Estimates, from a fitted model

For each compound: ML-estimated band gap [eV]; ML-estimated highest phonon frequency [cm⁻¹]
Sc4NiCl6 is 0.8 344
Dy$_3$GaS$_{5.7}$O$_{0.3}$ is 2.8 426
Ca$_2$ZnMoO$_6$ is 2.7 801
Tc$_{0.3}$Re$_{0.7}$O$_2$ is 0.45 792
HoV2PS10 is 1.5 650
Ag2ZnSnSeS3 is 1.8 351
Cd$_2$SiS$_4$ is 3.1 534
Cu$_{1.92}$Zn$_{0.98}$Ge$_{0.18}$Ti$_{0.17}$Si$_{0.68}$Se$_4$ is 1.7 424